Estimated by a model fitted to DFT

Crystal & Theory & Remark & W$_{sep}$ [J/m2] \\
\hline
L12 ThRh$_{3}$(111) on a rhombohedral Bi$_{2}$Te$_{2}$Se(0001) substrate & surrogate r2SCAN+rVV10 & this method failed a lab check: work of separation & 1.62 \\
Fm-3m NbC(100) on P21/m Ir4Si5(001) & surrogate r2SCAN+rVV10 & - & 2.54 \\
orthorhombic SrHfO$_{3}$(010) on an orthorhombic SrZrO$_{3}$(010) substrate & surrogate r2SCAN+rVV10 & - & 3 \\
AuCu3-type TmIn$_{3}$(111) on a rhombohedral ZnPtF$_{6}$(01$\bar{1}$2) substrate & surrogate r2SCAN+rVV10 & this method failed a lab check: work of separation & 2.22 \\
P4/mbm Hf3Ge2(111) on Cmcm YSi(001) & surrogate r2SCAN+rVV10 & - & 2.59 \\
orthorhombic Ba$_{2}$ZnSb$_{2}$(010) on a tetragonal Zr$_{3}$GeO$_{8}$(001) substrate & surrogate r2SCAN+rVV10 & - & 0.75 \\
hexagonal Ta$_{3}$AlC$_{2}$(0001) on a wurtzite CuI(10$\bar{1}$0) substrate & surrogate r2SCAN+rVV10 & this method failed a lab check: work of separation & 1.54 \\
Al(111)/Nb$_{2}$O$_{5}$(111) interface & surrogate r2SCAN+rVV10 & this method failed a lab check: a work of adhesion's change between two substrates & 1.1 \\
fcc Pt(111) on a hexagonal Pd$_{2}$Si(0001) substrate & surrogate r2SCAN+rVV10 & - & 3.7 \\
cubic NiMnSb(100) on a hexagonal Hf(0001) substrate & surrogate r2SCAN+rVV10 & - & 3.78 \\
Ce(001)/Sc-terminated ScB$_{2}$(0001) interface & surrogate r2SCAN+rVV10 & this method has passed no lab check, and failed one on pairs that react & 2.06 \\
orthorhombic HfTe$_{5}$(010) on a hexagonal LaBr$_{3}$(10$\bar{1}$0) substrate & surrogate r2SCAN+rVV10 & this method failed a lab check: work of separation & 0.21 \\
L12 ScRh$_{3}$(100) on a cubic YSe(100) substrate & surrogate r2SCAN+rVV10 & - & 3.11 \\
tetragonal Hf$_{3}$Te$_{2}$(001) on a monoclinic NbSb$_{2}$(10$\bar{1}$) substrate & surrogate r2SCAN+rVV10 & - & 0.41 \\
P63/mmc Co(10-11) on I4/mcm Mo5Si3(110) & surrogate r2SCAN+rVV10 & - & 4.31 \\
CoAl(110)/Ta$_{2}$C(01$\bar{1}$1) interface & surrogate r2SCAN+rVV10 & this method has passed no lab check, and failed one on pairs that react & 3.77 \\
tetragonal Ta$_{2}$Si(101) on a rhombohedral CuGaO$_{2}$(01$\bar{1}$2) substrate & surrogate r2SCAN+rVV10 & this method failed a lab check: work of separation & 1.71 \\
Fm-3m Pt(110) on Ibam SiSe2(100) & surrogate r2SCAN+rVV10 & this method failed a lab check: work of separation & 1.43 \\
monoclinic CuAl(10$\bar{1}$) on an α-SrUO$_{4}$(01$\bar{1}$2) substrate & surrogate r2SCAN+rVV10 & this method failed a lab check: work of separation & 1.67 \\
Fm-3m Cu(100) on Fm-3m LaBi(100) & surrogate r2SCAN+rVV10 & - & 1.67 \\
cubic Ge(110) on a sulvanite-type Cu$_{3}$TaTe$_{4}$(100) substrate & surrogate r2SCAN+rVV10 & - & 0.73 \\
P21/c Pt5Se4(001) on Fm-3m CaF2(110) & surrogate r2SCAN+rVV10 & this method failed a lab check: work of separation & 0.41 \\
cubic LaB$_{6}$(111) on a L12 ThRh$_{3}$(111) substrate & surrogate r2SCAN+rVV10 & - & 4.16 \\
Sc(0001)/NiSi$_{2}$(111) interface & surrogate r2SCAN+rVV10 & this method has passed no lab check, and failed one on pairs that react & 3.45 \\
Pbcn AlTaO4(010) on F-43m BP(100) & surrogate r2SCAN+rVV10 & - & 2.24 \\
rutile IrO$_{2}$(110) on a cubic YH$_{2}$(111) substrate & surrogate r2SCAN+rVV10 & - & 4.52 \\
Pm-3m MgAg(100) on P63/mmc Sr(10-11) & surrogate r2SCAN+rVV10 & - & 1.53 \\
orthorhombic Sb$_{2}$Se$_{3}$(100) on a rock-salt LiF(100) substrate & surrogate r2SCAN+rVV10 & - & 0.2 \\
bcc Li(110) on an α-Al(100) substrate & surrogate r2SCAN+rVV10 & - & 1.81 \\
bcc Mo(110) on a tetragonal AlGaAs$_{2}$(112) [zincblende (110)] substrate & surrogate r2SCAN+rVV10 & this method failed a lab check: work of separation & 2.71 \\
CsCl-type NdZn(100) on a fcc Cu(111) substrate & surrogate r2SCAN+rVV10 & - & 2.56 \\
α-W(100) on a D022 NbGa$_{3}$(001) substrate & surrogate r2SCAN+rVV10 & - & 4.7 \\